Estimates for ideal, clean interfaces

| Crystal | Method | Separation work [J/m²] |
|---|---|---|
| cubic ZrRu(100)/trigonal Co₂AlSi₂(0001) interface | ML-estimated r²SCAN+rVV10 | 5 |
| hexagonal NiAs(101̄0)/cubic V₃Si(100) interface | ML-estimated r²SCAN+rVV10 | 3.3 |